ML estimates for known or invented materials.

P63/mmc Zr2InN(0001) on P63/mmc MoTe2(0001) was studied in ML-r2SCAN+rVV10 with HSE06 band edges (remark: this method failed a lab check), where its n-type barrier height equals 0.40 eV. Within ML-r2SCAN+rVV10 with HSE06 band edges, a ScNi2 (111)/KMgF3 (100) Schottky contact (remark: this method failed a lab check) is found to have an n-type barrier height of 2.49 eV. Within ML-r2SCAN with HSE06 band edges, PdSn on Si(110), with segregated Cl (remark: this method failed a lab check) is found to have an n-type barrier height of 0.53 eV. Within ML-HSE06 hybrid DFT, K3Os(TeO2)(CN)4·H2O(010) (space group P-1, no. 2) (from the bulk band edges) is found to have a VBM depth below vacuum of 5.26 eV. the Mo-Sr compound MoSr (space group P-3m1, no. 164) was studied in ML-r2SCAN+rVV10, where its enthalpy of formation equals 0.18 eV/atom. potassium lanthanum cerium sulfide (K2LaCeS4) (space group P2/m, no. 10) was studied in ML-r2SCAN+rVV10, where its conduction-band effective mass equals 3.0 mₑ. Within ML-HSE06 hybrid DFT, Ru2TeS3 (space group R3, no. 146) is found to have an estimated band-gap energy of 1.22 eV. LaNd2H3Br6 (space group I4/mmm) was studied in ML-r2SCAN+rVV10, where its enthalpy of formation equals -1.74 eV/atom.